Surrogate-model predictions

According to surrogate r2SCAN, P in interstitial configuration with charge +3 in GeO2 (space group P3121) (α-quartz) has an energy barrier for diffusion (excluding formation) of 1.52 eV.

At the ML-estimated r2SCAN level, interstitially diffusing Ca in the +2 charge state in cuprite Cu2O shows an activation energy for migration of 0.32 eV.